# Approximate values from a learned model for materials that may not exist (not calculations)

Fe7In(PO4)8 (space group P1)
functional: ML-r²SCAN+U
Curie Weiss temperature: -29 K

MgMn3GaO8 (space group Cm)
functional: ML-r²SCAN+U
Curie Weiss temperature: 9 K